Output of a DFT surrogate.

ML-r2SCAN+rVV10 run on Pd(111) on Ti2N(110) (anti-rutile structure) (remark: this method failed a lab check) finished: W_sep = 4.4 J m-2
ML-r2SCAN+rVV10 run on Cd(0001) on MoB2(10−14) (rhombohedral MoB2 structure) (remark: this method failed a lab check) finished: W_sep = 1.8 J m-2
ML-r2SCAN+rVV10 run on Ta (110) on fluorite-type SrF2 (110) (remark: this method failed a lab check) finished: W_sep = 0.7 J m-2
ML-r2SCAN+rVV10 run on Pb (111) on X1 oxyorthosilicate-type La2SiO5 (−101) (remark: this method failed a lab check) finished: W_sep = 0.5 J m-2
ML-r2SCAN+rVV10 run on AgMg (110) on FeB-type ZrSi (111) (remark: this method failed a lab check) finished: W_sep = 2.0 J m-2
ML-r2SCAN+rVV10 run on Ta (110) on Mo-terminated A15-type Mo3Si (110) (remark: this method failed a lab check) finished: W_sep = 4.9 J m-2
ML-r2SCAN+rVV10 run on Co (0001) on rock salt-type HfC (001) (remark: this method failed a lab check) finished: W_sep = 3.0 J m-2
ML-r2SCAN+rVV10 run on Al (111) on Mo-terminated cubic perovskite-type SrMoO3 (001) (remark: this method failed a lab check) finished: W_sep = 1.9 J m-2